Machine-learning estimates, not calculations

{"formula": "beta-Si3N4", "sg": "P63/m", "case": "Re on Si's site next to interstitial Na", "xc": "ML-predicted HSE06 hybrid DFT", "association energy for (Re(Si)-Naᵢ)•• from Re(Si)• + Naᵢ• (> 0 is attractive) [eV]": -0.43}
{"formula": "tetragonal germanium(IV) oxide", "case": "Ge-site Sn paired with Ge-site Fe (Sn(Ge)–Fe(Ge))", "xc": "ML-predicted HSE06 hybrid DFT", "association energy for (Fe(Ge)-Sn(Ge))•• from Fe(Ge)•• + Sn(Ge)× (> 0 is attractive) [eV]": 0.09}